{"formula": "orthorhombic Li3Pd4Bi", "sg": "Pmma", "xc": "ML-r2SCAN", "imaginary dielectric function ε_2 (interband only) at 5 eV": 5.3}
{"formula": "hexagonal BaHf2TaV5Rh5", "sg": "P6/mmm", "xc": "ML-r2SCAN", "imaginary dielectric function ε_2 (interband only) at 5 eV": 9}
{"formula": "monoclinic Ag6Ge2Sb", "sg": "C2/m", "xc": "ML-r2SCAN", "imaginary dielectric function ε_2 (interband only) at 5 eV": 4.6}
{"formula": "CaSrCu4", "sg": "F-43m", "xc": "ML-r2SCAN", "imaginary dielectric function ε_2 (interband only) at 5 eV": 4.5}
{"formula": "cubic BaSrZn2GaAu2", "sg": "Fm-3m", "xc": "ML-r2SCAN", "imaginary dielectric function ε_2 (interband only) at 5 eV": 4.6}
{"formula": "monoclinic Ca4Sr3(CIn)2C", "sg": "C2/m", "xc": "ML-r2SCAN", "imaginary dielectric function ε_2 (interband only) at 5 eV": 3.3}
{"formula": "trigonal La3AlPt8", "sg": "P-3m1", "xc": "ML-r2SCAN", "imaginary dielectric function ε_2 (interband only) at 5 eV": 8.5}
{"formula": "rhombohedral Zr3CoSiB", "sg": "R3m", "xc": "ML-r2SCAN", "imaginary dielectric function ε_2 (interband only) at 5 eV": 10}
{"formula": "monoclinic GaCuNi2SnPt", "sg": "Pm", "xc": "ML-r2SCAN", "imaginary dielectric function ε_2 (interband only) at 5 eV": 9}
{"formula": "cubic CoIrZnAl", "sg": "F-43m", "xc": "ML-r2SCAN", "imaginary dielectric function ε_2 (interband only) at 5 eV": 6.5}
{"formula": "Ti3Rh4Al8", "sg": "Fm-3m", "xc": "ML-r2SCAN", "imaginary dielectric function ε_2 (interband only) at 5 eV": 9}
{"formula": "CoAu3Ge", "sg": "P4/nmm", "xc": "ML-r2SCAN", "imaginary dielectric function ε_2 (interband only) at 5 eV": 6.6}
{"formula": "Au2SbP2", "sg": "Cmcm", "xc": "ML-r2SCAN", "imaginary dielectric function ε_2 (interband only) at 5 eV": 8.2}
{"formula": "trigonal Zr3Tc2Zn", "sg": "P-3m1", "xc": "ML-r2SCAN", "imaginary dielectric function ε_2 (interband only) at 5 eV": 12}
{"formula": "ZnMoGe4", "sg": "C2/m", "xc": "ML-r2SCAN", "imaginary dielectric function ε_2 (interband only) at 5 eV": 14}
{"formula": "tetragonal SrPdPtSn2", "sg": "I4mm", "xc": "ML-r2SCAN", "imaginary dielectric function ε_2 (interband only) at 5 eV": 6.4}
{"formula": "hexagonal PaNb7BiP7", "sg": "P6_3/mmc", "xc": "ML-r2SCAN", "imaginary dielectric function ε_2 (interband only) at 5 eV": 11}
{"formula": "Co6Pt2Si", "sg": "Cmcm", "xc": "ML-r2SCAN", "imaginary dielectric function ε_2 (interband only) at 5 eV": 6.5}
{"formula": "rhombohedral Sc3ZrIr4", "sg": "R-3m", "xc": "ML-r2SCAN", "imaginary dielectric function ε_2 (interband only) at 5 eV": 17}
{"formula": "rhombohedral Zn2InN", "sg": "R-3m", "xc": "ML-r2SCAN", "imaginary dielectric function ε_2 (interband only) at 5 eV": 4.8}
{"formula": "orthorhombic LuMgGe3", "sg": "Cmmm", "xc": "ML-r2SCAN", "imaginary dielectric function ε_2 (interband only) at 5 eV": 8.1}
{"formula": "trigonal NbCo2Sc2S", "sg": "P3m1", "xc": "ML-r2SCAN+rVV10", "imaginary dielectric function ε_2 (interband only) at 5 eV": 9}
{"formula": "tetragonal HfTi2Ga4", "sg": "I4/mmm", "xc": "ML-r2SCAN", "imaginary dielectric function ε_2 (interband only) at 5 eV": 14}
{"formula": "monoclinic ZrCd4GeAu3S2", "sg": "C2/m", "xc": "ML-r2SCAN", "imaginary dielectric function ε_2 (interband only) at 5 eV": 6.4}
{"formula": "rhombohedral BaHf3Al6CuNi2", "sg": "R-3m", "xc": "ML-r2SCAN", "imaginary dielectric function ε_2 (interband only) at 5 eV": 9}
{"formula": "rhombohedral BaZr4Se8", "sg": "R-3m", "xc": "ML-r2SCAN+rVV10", "imaginary dielectric function ε_2 (interband only) at 5 eV": 5.7}
{"formula": "cubic ScAu3", "sg": "Fm-3m", "xc": "ML-r2SCAN", "imaginary dielectric function ε_2 (interband only) at 5 eV": 8.4}
{"formula": "rhombohedral SrCo2Ga", "sg": "R-3m", "xc": "ML-r2SCAN", "imaginary dielectric function ε_2 (interband only) at 5 eV": 4.2}
{"formula": "orthorhombic AlTi2N3", "sg": "Fmm2", "xc": "ML-r2SCAN", "imaginary dielectric function ε_2 (interband only) at 5 eV": 7.6}
{"formula": "Sc4Nb3Pd2", "sg": "P-3m1", "xc": "ML-r2SCAN", "imaginary dielectric function ε_2 (interband only) at 5 eV": 9}
{"formula": "cubic Sr2CuZn3Al4", "sg": "F-43m", "xc": "ML-r2SCAN", "imaginary dielectric function ε_2 (interband only) at 5 eV": 4.6}
{"formula": "hexagonal NbTaGa", "sg": "P6_3/mmc", "xc": "ML-r2SCAN", "imaginary dielectric function ε_2 (interband only) at 5 eV": 10}